Surrogate-model predictions

Task: estimate the surrogate r²SCAN+rVV10 result for a Ca(111)/ilmenite-structured MgTiO3(10−14) stack (remark: this method failed a lab check: a work of adhesion's change between two substrates).
Answer: reversible work per unit area to separate the interface into two free surfaces 1.32 J/m2

Q: What does surrogate r²SCAN+rVV10 give for a tetragonal TiGa3(101)/cubic Rb2SnCl6(111) junction (remark: this method failed a lab check: work of separation)?
A: The work per unit area to separate the interface into two free surfaces is 0.8 J/m2.

Task: estimate the surrogate r²SCAN+rVV10 result for an orthorhombic AuSn4(001)/orthorhombic BaH2(001) junction (remark: this method failed a lab check: work of separation).
Answer: work per unit area to separate the interface into two free surfaces 0.81 J/m2

Task: estimate the surrogate r²SCAN+rVV10 result for R-3 Mo3Te4(11-20) on Cmcm Pd3S(111).
Answer: work per unit area to separate the interface into two free surfaces 1.46 J/m2